Estimates for ideal, clean interfaces

When orthorhombic Pd₇Se₄(100) on tetragonal HfO₂(001) is calculated with surrogate r²SCAN+rVV10 (remark: this method failed a lab check: work of separation), the interface separation energy is 0.86 J m⁻².
When antifluorite Ir₂P(111) on delafossite PtCoO₂(01-12) is calculated with surrogate r²SCAN+rVV10, the interface separation energy is 2.28 J m⁻².